Output of a DFT surrogate for real and hypothetical materials (not first-principles results).

Q: What does ML-HSE06 give for Te2RuSe3O15 (R-3)?
A: The predicted min. direct gap is 1.90 eV.

Task: estimate the ML-HSE06 result for the (01-12) surface of PdPbF6 (R-3) (from the bulk band edges).
Answer: electron affinity χ 5.87 eV

Task: estimate the ML-r2SCAN result for NiPdCo (Cm).
Answer: √⟨v_F²⟩ 4.57 ×10⁵ m/s

Task: estimate the ML-r2SCAN+rVV10 result for Li3Cu3Si2Te3P (P-3m1).
Answer: magnetic moment per atom 0.000 μB/atom

Task: estimate the ML-r2SCAN result for MgMnBi4Se8 (F-43m).
Answer: asymptotic Curie temperature -32 K

Task: estimate the ML-r2SCAN result for MgIrAl2 (P-4m2).
Answer: R(550 nm) 48.3 %

Task: estimate the ML-r2SCAN result for triclinic Ca$_8$Al$_{24}$Ga$_3$Fe$_4$Rh (#1).
Answer: DOS at the Fermi level 0.327 per eV per atom

Q: What does ML-r2SCAN give for tetragonal Au$_3$Mo$_2$In (#123)?
A: The cohesive energy is 3.94 eV/atom.

Task: estimate the ML-r2SCAN+rVV10 with HSE06 band edges result for I4/m Ba$_2$CaWO$_6$(001) covered by I4/mmm In(101) (remark: this method failed a lab check).
Answer: Schottky barrier Φ$_p$ 3.68 eV

Task: estimate the ML-r2SCAN result for orthorhombic Fe$_2$Zn$_3$Rh (#65).
Answer: spin polarization of the current 51 %

Task: estimate the ML-r2SCAN+U+rVV10 shifted to the HSE06 gap result for PbInPuCl6 (R-3).
Answer: optical absorption edge at 1 μm⁻¹ (direct transitions only) 3.96 eV

Q: What does ML-r2SCAN give for Ca2Zn16Ga (R3m)?
A: The universal elastic anisotropy index is 0.054.